Please note that all values here are machine-learned estimates of the indicated method's results, not actual calculations or measurements. Some random noise has been added.

For a single F interstitial next to S occupying one Te site in zinc-blende CdTe, we find the ML-estimated HSE06 binding energy (cost of moving the two defects far apart, all species neutral) to be 0.5 eV.
With exchange and correlation described by ML-estimated r2SCAN, the bulk-to-interface segregation energy for the Mg_Si substitutional defect placed at the Ru (hcp)-on-Si(111) interface (remark: an idealized interface) is -3.6 eV.
The segregation energy (best interface site versus semiconductor bulk, negative values favour pile-up) for the Cu_i defect sitting between the Er film and the Si(001) surface (remark: an idealized interface), according to ML-estimated r2SCAN, is about -2.4 eV.
The ML-estimated r2SCAN functional places the interfacial work of separation (both surfaces relaxed, impurity retained by the one that binds it more strongly) for rutile-type RuO2(100) coated with Ni(111), with S at 12.6 atoms per nm² at the boundary (remark: not checked against measurements) at 0.3 J/m2.
Within the ML-estimated r2SCAN approximation, the segregation energy (final minus initial energy as the dopant leaves the semiconductor interior for the best interface site) for an interstitial W atom at the plane of contact between Li (bcc) and Ge(111) (remark: an idealized interface) takes the value about -2.1 eV.
In this work, the pairing energy (isolated neutral defects minus neutral pair, positive if bound) for Nb substituting for Si next to the Al_i defect in SiO2 (P3221) at the ML-estimated HSE06 level is 1.5 eV.
Within ML-estimated HSE06, the binding energy (separated minus paired, all defects neutral) for SiGe (F-43m) containing substitutional W on the Ge site and one Be atom in place of a host Ge atom as nearest neighbours comes to -0.2 eV.
Our ML-estimated r2SCAN estimate of the best-site segregation energy for P occupying one Si site at an interface site in the VSi2/SiGe(001) stack (remark: an idealized interface) is -0.9 eV.
The relaxed work of separation (cost per unit area of detaching the film, with the impurity on the more favourable face) obtained with ML-estimated r2SCAN for TiN(001)/anti-CdI2-type Ta2C(01-12) with 1.0e15 atoms/cm² of F between film and substrate (remark: not checked against measurements) is 0.6 J/m².
Turning to Ni(111)/rutile-type RuO2(110) with 10.2 atoms of S per square nanometre between film and substrate (remark: this method has passed no lab check, and failed one on pairs that react), the ML-estimated r2SCAN+rVV10 relaxed work of separation amounts to about 0.8 J/m².
For the cumulative binding energy of a vacancy decorated with one Mg and one Si on adjacent substitutional sites in germanium (remark: all defects neutral), ML-estimated HSE06 yields about 2.05 eV.
Note on one vanadium atom in an interstitial position at the junction of YZn and Si(001) (remark: an idealized interface): dopant segregation energy with ML-estimated r2SCAN is -2.1 eV.
With the ML-estimated HSE06 functional, the binding energy for ZnO with vanadium at a site normally held by Zn sitting right next to a vacancy left by a missing O atom (remark: all defects neutral) works out to 0.3 eV.
We report the ML-estimated HSE06 neutral-pair binding energy for the 1NN complex of P occupying one O site with N occupying one O site in zircon, ZrSiO4 as about 1.1 eV.
Next is monolayer MoTe2 containing an added Na atom on top of the layer and Sn substituting for Te as nearest neighbours, where ML-estimated HSE06 puts the pair dissociation energy (energy needed to split the neutral pair into isolated neutral defects) at 1.4 eV.
Estimated relaxed work of separation (cost per unit area of detaching the film, with the impurity on the more favourable face) for the W(110)/WSi2(101) (molybdenum disilicide structure) junction incorporating Cl impurities at 4.9e14 cm⁻² (remark: not checked against measurements) (ML-estimated r2SCAN): 0.9 J/m2.
Property: solute segregation energy (energy with the dopant at its preferred interface site less that with it in the semiconductor); system: the Gd5Si3/Si(111) heterointerface hosting Li at an interstitial site (remark: an idealized interface); ML-estimated r2SCAN value: -0.23 eV.
